Calculated results with some random noise added

θ-Al2O3, F on O's site next to Mg on Al's site | approximate HSE06 | binding energy (positive if they attract) (between neutral defects) 7.18 eV
4H-SiC, aluminum in place of one silicon atom paired with magnesium on the silicon site | approximate HSE06 | binding energy (attraction positive) for Al_Si(-1) + Mg_Si(0) → Al_Si–Mg_Si(-1) -0.46 eV
monoclinic HfO2, Ba_Hf-La_Hf pair | approximate HSE06 (remark: the host may rearrange around Ba_Hf–La_Hf(-1); the host may rearrange around Ba_Hf(0)) | binding energy (attraction positive) for Ba_Hf(0) + La_Hf(-1) → Ba_Hf–La_Hf(-1) 0.52 eV